crystal; space group; theory; reflectance at the dip [%]
Mn5PSe6; C2/m, no. 12; ML-r2SCAN; 30.3